Neural-network predictions for real and hypothetical materials.

compound & method & remark & electron Schottky barrier [eV] \\
\hline
monolayer WSe2 on TiC(100) & ML-r2SCAN+rVV10 with HSE06 band edges & this method failed a lab check & 0.99 \\
ML ZrS$_3$ contacted by Ti$_3$C$_2$Cl$_2$ & ML-r2SCAN+rVV10 with HSE06 band edges & this method failed a lab check & 0.18 \\
monolayer BiOBr on TaS2 & ML-r2SCAN+rVV10 with HSE06 band edges & this method failed a lab check & 1.23 \\
ML Bi$_2$Te$_3$ contacted by Cd (0001) & ML-r2SCAN+rVV10 with HSE06 band edges & this method failed a lab check & -0.80 \\
ML BiOI contacted by PdTe$_2$ & ML-r2SCAN+rVV10 with HSE06 band edges & this method failed a lab check & -0.06 \\
monolayer Bi2Te3 on Sn(101) & ML-r2SCAN+rVV10 with HSE06 band edges & this method failed a lab check & -0.65 \\
ML ZrS$_2$ contacted by TaS$_2$ & ML-r2SCAN+rVV10 with HSE06 band edges & this method failed a lab check & 1.03 \\
ML TiS$_3$ contacted by Ru (10$\bar{1}$0) & ML-r2SCAN+rVV10 with HSE06 band edges & this method failed a lab check & 0.05 \\
ML GaTe contacted by Ga (010) & ML-r2SCAN+rVV10 with HSE06 band edges & this method failed a lab check & 0.66 \\
ML MoSSe (S side down) contacted by HfSiS & ML-r2SCAN+rVV10 with HSE06 band edges & this method failed a lab check & 0.48 \\
monolayer SnS on Al(100) & ML-r2SCAN+rVV10 with HSE06 band edges & this method failed a lab check & 0.94 \\
monolayer PbI2 on Mo(110) & ML-r2SCAN+rVV10 with HSE06 band edges & this method failed a lab check & 1.05 \\
ML BiOI contacted by IrO$_2$ (110) & ML-r2SCAN+rVV10 with HSE06 band edges & this method failed a lab check & 0.02 \\
ML TiS$_3$ contacted by Mo (100) & ML-r2SCAN+rVV10 with HSE06 band edges & this method failed a lab check & -0.03 \\
monolayer PtS2 on Al(100) & ML-r2SCAN+rVV10 with HSE06 band edges & this method failed a lab check & 1.09 \\
ML phosphorene contacted by Re (0001) & ML-r2SCAN+rVV10 with HSE06 band edges & this method failed a lab check & 0.54 \\
ML BiOCl contacted by Cu$_3$Au (111) & ML-r2SCAN+rVV10 with HSE06 band edges & this method failed a lab check & -0.17 \\
ML PbI$_2$ contacted by W (110) & ML-r2SCAN+rVV10 with HSE06 band edges & this method failed a lab check & 1.06 \\
ML WSi$_2$N$_4$ contacted by Ag (110) & ML-r2SCAN+rVV10 with HSE06 band edges & this method failed a lab check & 0.50 \\
ML ZrS$_2$ contacted by Tl (0001) & ML-r2SCAN+rVV10 with HSE06 band edges & this method failed a lab check & 0.28 \\
ML HfS$_2$ contacted by IrTe$_2$ & ML-r2SCAN+rVV10 with HSE06 band edges & this method failed a lab check & 0.31 \\
ML InSe contacted by Ru (11$\bar{2}$0) & ML-r2SCAN+rVV10 with HSE06 band edges & this method failed a lab check & 1.03 \\
ML GeSe contacted by Pd (100) & ML-r2SCAN+rVV10 with HSE06 band edges & this method failed a lab check & 0.84 \\
ML WSSe (S side down) contacted by PtTe$_2$ & ML-r2SCAN+rVV10 with HSE06 band edges & this method failed a lab check & 0.44 \\